Estimates from a network trained on simulations for materials that may not exist (not simulated directly):

β-Ga2O3/β-Al1.25In0.5Ga0.25O3 on β-Al0.75In0.5Ga0.75O3(−201); an ML model of a dielectric-dependent hybrid + SOC (remark: this method failed a lab check); electron barrier from the first layer into the second 0.7 eV
β-Ga1.75In0.25O3/β-In0.5Al1.5O3 heterojunction (substrate: β-Al0.5Ga1.5O3(010)); an ML model of a dielectric-dependent hybrid + SOC (remark: this method failed a lab check); electron barrier from the first layer into the second 1.1 eV
SrSnO3/Ag0.5K0.5NbO3 heterojunction (substrate: BaSn0.25Ti0.75O3(001)); an ML model of a dielectric-dependent hybrid + SOC (remark: this method failed a lab check); electron barrier from the first layer into the second -0.7 eV
KTaO3/K0.5Ag0.5NbO3 on KTaO3(001); an ML model of a dielectric-dependent hybrid + SOC (remark: this method failed a lab check); electron barrier from the first layer into the second -0.6 eV
KSb0.5Ta0.5O3/Sr0.5Ba0.5TiO3 heterojunction (substrate: Ba0.5Pb0.5TiO3(001)); an ML model of a dielectric-dependent hybrid + SOC (remark: this method failed a lab check); electron barrier from the first layer into the second -1.1 eV
β-AlGaO3/β-Al0.75Ga1.25O3 on β-Al1.25In0.25Ga0.5O3(001); an ML model of a dielectric-dependent hybrid + SOC (remark: this method failed a lab check); electron barrier from the first layer into the second -0.3 eV
Pb0.5Sr0.5HfO3/AgNbO3 heterojunction (substrate: AgNbO3(001)); an ML model of a dielectric-dependent hybrid + SOC (remark: this method failed a lab check); electron barrier from the first layer into the second -1.9 eV
β-AlIn0.5Ga0.5O3/β-Al1.5In0.5O3 on β-Al1.25In0.25Ga0.5O3(−201); an ML model of a dielectric-dependent hybrid + SOC (remark: this method failed a lab check); electron barrier from the first layer into the second 0.7 eV
β-Ga1.75In0.25O3/β-AlGa0.75In0.25O3 heterojunction (substrate: β-Ga2O3(010)); an ML model of a dielectric-dependent hybrid + SOC (remark: this method failed a lab check); electron barrier from the first layer into the second 0.9 eV
BaTi0.25Zr0.75O3/CaTiO3 heterojunction (substrate: SrTiO3(001)); an ML model of a dielectric-dependent hybrid + SOC (remark: this method failed a lab check); electron barrier from the first layer into the second -0.3 eV
NaNbO3/PbTiO3 heterojunction (substrate: NaSbO3(001)); an ML model of a dielectric-dependent hybrid + SOC (remark: this method failed a lab check); electron barrier from the first layer into the second 0.2 eV
SrTiO3/SrSn0.75Hf0.25O3 heterojunction (substrate: BaTiO3(001)); an ML model of a dielectric-dependent hybrid + SOC (remark: this method failed a lab check); electron barrier from the first layer into the second 1.1 eV
PbTiO3/Ag0.5K0.5TaO3 heterojunction (substrate: NaNbO3(001)); an ML model of a dielectric-dependent hybrid + SOC (remark: this method failed a lab check); electron barrier from the first layer into the second 0.2 eV
SrTiO3/AgNb0.75Ta0.25O3 heterojunction (substrate: K0.5Ag0.5SbO3(001)); an ML model of a dielectric-dependent hybrid + SOC (remark: this method failed a lab check); electron barrier from the first layer into the second -0.6 eV
β-In0.25Ga1.75O3/β-AlIn0.5Ga0.5O3 on β-Al0.5In0.5GaO3(001); an ML model of a dielectric-dependent hybrid + SOC (remark: this method failed a lab check); electron barrier from the first layer into the second 0.3 eV
CaGe0.5Zr0.5O3/KNb0.5Ta0.5O3 heterojunction (substrate: AgNbO3(001)); an ML model of a dielectric-dependent hybrid + SOC (remark: this method failed a lab check); electron barrier from the first layer into the second -2.9 eV